Calculated results with some random noise added

When the sulfur–vacancy pair moving on the oxygen sublattice in titanium dioxide in #136 (rutile, +2 charge state) is calculated with approximate HSE, the migration barrier within the (0 0 1) plane is 1.8 eV.

We ran approximate HSE on the (Fe(Ga) + S(O)) complex in β-gallium oxide and found that its acceptor ionization energy (−/0) is 3.42 eV.

We ran approximate HSE on the (Al(Sc) + N(O)) complex in cubic scandium oxide in #206 (remark: the host may rearrange around Al_Sc–N_O(+3)) and found that its (3+/4+) charge transition level above the VBM is 1.56 eV.

When the (Be(Ga) + Vac(N)) complex in wurtzite gallium nitride is calculated with approximate HSE, the binding energy Eb for (Be(Ga)–Vac(N))^•• from Be(Ga)′ + Vac(N)^••• (energy cost of separating the pair) is 2.31 eV.

We ran approximate HSE on the (Zr(Y) + Zr(Y)) complex in cubic yttrium oxide in #206 and found that its binding energy Eb for (Zr(Y)–Zr(Y))^× from Zr(Y)^× + Zr(Y)^× (energy cost of separating the pair) is 0.51 eV.

When Sc on Hf's site next to Si on Hf's site in HfO2 in Pca21 is calculated with approximate HSE, the binding energy Eb for neutral defects (energy cost of separating the pair) is 0.16 eV.

When S on O's site next to a vacancy of O in alpha-quartz SiO2 in P3221 is calculated with approximate HSE, the binding energy Eb for (S(O)–Vac(O))′ from S(O)^× + Vac(O)′ (energy cost of separating the pair) is 0.69 eV.

When the zinc–vacancy pair moving on the aluminum sublattice in aluminum in #225 (fcc) is calculated with approximate r²SCAN, the E_mig for 3D diffusion is 0.7 eV.